crystal & symmetry & case & functional & remark & result \\
\hline
cubic AgMn$_2$NCl$_6$ & Fm-3m, cubic & - & ML-HSE06 & - & estimated band gap 2.0 eV \\
Si dissolved in Co (hcp) at 750 K & - & - & ML-r2SCAN & - & free energy of segregation to grain boundaries -0.3 eV \\
triclinic InCdYSb$_2$Se$_4$S$_2$ & P1, triclinic & - & ML-r2SCAN & without LO-TO splitting & highest zone-center phonon 298 cm⁻¹ \\
orthorhombic IrMn$_2$B$_6$ & Cmcm, orthorhombic & - & ML-HSE06 & - & estimated band gap 0.0 eV \\
melt-quenched amorphous La$_{26}$Si$_{15.9}$O$_{32.5}$N$_{25.6}$ & - & - & ML-r2SCAN+rVV10 & a learned potential made the glass & Young's modulus 90 GPa \\
SnIr2Pt2Au & P4/mmm & - & ML-r2SCAN & - & bulk modulus 227 GPa \\
melt-quenched amorphous Hf$_{10.8}$Zr$_{9.4}$La$_{8.3}$Ti$_{6.2}$O$_{65.3}$ & - & - & ML-r2SCAN+rVV10 & a learned potential made the glass & density 6.6 g/cm³ \\
tetragonal CuDyBaSe$_3$ & I4$_1$/amd, tetragonal & - & ML-r2SCAN+rVV10 & - & hole mass 0.8 m_e \\
monoclinic In$_2$Sr$_3$P$_4$ & C2/c, monoclinic & - & ML-r2SCAN+rVV10 & - & electron effective mass 0.5 electron masses \\
a-SiO$_2$/(Sn,Be)O$_x$/a-HfO$_2$ (Sn:Be = 75:25 in the interlayer) & - & - & ML-r2SCAN & a learned potential made the glass; this method failed a lab check; the HfO2 is largely crystalline & threshold shift 0.00 V \\
monoclinic Nb$_3$Rb$_2$O$_5$Br$_7$ & C2/c, monoclinic & - & ML-r2SCAN & - & shear modulus 12 GPa \\
Al$_{0.1875}$Ga$_{0.8125}$As$_{0.4375}$P$_{0.5625}$/gallium arsenide interface, coherently strained to (110)-oriented AlP & - & - & ML-HSE06 with spin–orbit coupling & this method failed a lab check & hole barrier from the first layer into the second -0.5 eV \\
amorphous Al49Y37Hf14 oxide & - & - & ML-r2SCAN+rVV10 & a learned potential made the glass & density 5.0 g/cm³ \\
Sr5AuZn2 & I4/mcm & - & ML-r2SCAN & - & bulk modulus 24 GPa \\
tetragonal Bi$_2$Si$_3$O$_3$N$_4$ & P-42$_1$m, tetragonal & neutral vacant N site, N-rich regime & ML-r2SCAN & - & formation energy 3.8 eV \\
Cs7BaMg4Sn4Se16 & Cc & - & ML-r2SCAN+rVV10 & - & hole mass 12 m_e \\
I4$_1$/amd hafnium silicate (100) covered by C2/m titanium monoxide (20-1) & - & - & ML-r2SCAN+rVV10 with HSE06 band edges & this method failed a lab check & electron barrier 1.8 eV \\
tetragonal Be$_4$As$_2$S & P4$_2$/nmc, tetragonal & - & ML-r2SCAN+rVV10 & - & bulk modulus 89 GPa \\
TiTaZr2P2 & P4mm & - & ML-r2SCAN & - & bulk modulus 168 GPa \\
orthorhombic C$_3$F$_4$ & Pbcn, orthorhombic & - & ML-HSE06 & - & estimated band gap 6.3 eV \\
triclinic PbZnCoP$_2$O$_8$ & P-1, triclinic & - & ML-HSE06 & - & estimated band gap 4.7 eV \\
GaAs0.5625Sb0.4375/In0.8125Al0.1875As on InP(001) & - & - & ML-HSE06 with spin–orbit coupling & this method failed a lab check & electron barrier from the first layer into the second -0.3 eV \\
largely disordered HfY on amorphous HfO2 with 2 O/nm² between them & - & - & ML-r2SCAN & a learned potential made the glass & unrelaxed work of separation 4.2 J/m² \\
TaCr2 on AlGaSb2(001) & - & - & ML-r2SCAN with HSE06 band edges & this method failed a lab check & electron barrier 0.6 eV \\